Estimates, from a fitted model

For each compound: ML-estimated band gap [electronvolts]; ML-estimated room-temperature thermal conductivity [W/(cm K)]
YZnAsS 1.6 0.0260
BaLiAs3O9 4.9 0.0182
Sc0.6Ga1.4MnO4 3.4 0.054
K2HoAgI4.41Br1.59 3.3 0.00329
Cd4In4Ag2S11 2.0 0.0143
CuSi3 0.8 0.109
LiHfAgSe3 1.4 0.0071
K2Sr3Se4 3.2 0.0179